## Rh5Ga4 in I4/mmm
ML-r2SCAN results
formation energy: -0.55 eV per atom

## Hg6Be in R-3
ML-r2SCAN results
formation energy: 0.11 eV per atom

## Al2ZnGeSb4 in P2221
ML-HSE06 results
estimated band gap: 0.74 eV

## amorphous Sc0.9Ta0.1O1.6 on monolayer WSe2
ML-r2SCAN with hybrid band edges results
remark: a learned potential made the glass; this method failed a lab check
electron barrier: 1.80 eV

## Y3Ga on amorphous HfO2
ML-r2SCAN results
remark: a learned potential made the glass; this method failed a lab check
effective work function: 3.27 eV

## Tl3Sr/amorphous SiO2 interface
ML-r2SCAN results
remark: a learned potential made the glass
unrelaxed work of separation: 1.09 J/m²

## NiZrSi2 in Immm
ML-r2SCAN results
plasma frequency: 2.62 eV

## Na2S5 in Pnma, (011) surface plane
ML-r2SCAN results
ionization energy: 4.91 eV

## Mo3Ti/amorphous SiO2 interface
ML-r2SCAN results
remark: a learned potential made the glass
unrelaxed work of separation: 2.23 J/m²

## Li2CdSiO4 in P3121
ML-r2SCAN results
electronic permittivity: 3.05

## K2NiP2O7 in C2/c, (110) surface, from the bulk band edges
ML-r2SCAN results
ionization energy: 5.99 eV

## Pd2GaIn in R-3m
ML-LDA results
formation energy: -0.53 eV per atom

## Hf2Sn2P3Pt6Au3 in R-3m
ML-r2SCAN results
formation energy: -0.62 eV per atom

## V2Hg2O7 in P-3
ML-r2SCAN+rVV10 results
formation energy: -1.78 eV per atom

## Au3Mn2 in P4/m
ML-r2SCAN results
phonon-limited resistivity at 300 K: 13.2 μΩ cm

## alpha-MgSO4, Li atom occupying a Mg lattice site
ML-HSE06 results
remark: further charges may be stable
transition level above valence band (+1/0): 0.18 eV